Formula & Space group & Theory & Result \\
\hline
CrBe₁₂ & I4/mmm & ML-r2SCAN & compressional wave velocity 10.04 km s⁻¹ \\
TaP (103) [I4₁md]/CdAs₂ (100) [Pna2₁] & - & ML-r2SCAN+rVV10 & interfacial dipole shift 0.86 eV \\
BaZnCoF₆ & P312 & ML-r2SCAN+U & effective hole mass parallel to the ab plane 28.2 m_e \\
Na₅UO₆ & C2/m & ML-r2SCAN & net spin moment 0.002 μB/atom \\